Estimates, from a fitted model

For each compound: ML-estimated thermal conductivity [W m⁻¹ K⁻¹]; ML-estimated melting point T_m [K]
Eu4Ge3S12 | 1.62, 1319
GeMnP2 | 13.2, 1169
YbTi2GeIr | 6.4, 1828
Y3Co5O12 | 7.7, 2038
ErGa2.91Ge0.09 | 26.9, 1217
Yb2Tb2O7 (P41) | 3.47, 2475
BaAl2SnS6 | 0.89, 1310
Sm6.2Sb0.8Cr2Te2 (Imm2) | 0.95, 1530
P2Ge3 | 6.5, 888
Sr2As2S6 | 1.07, 1014
InSm4LiSe2O6 | 2.20, 1844
CuIn6Cr2Dy2Te16 | 0.76, 1088
ClF (chlorine monofluoride) | 1.77, 176
In4CeSe8 | 0.72, 1245
C8H6N2O1.5S4.5 | 2.57, 547
Cu4YBi0.09B2.91O10 | 2.94, 1486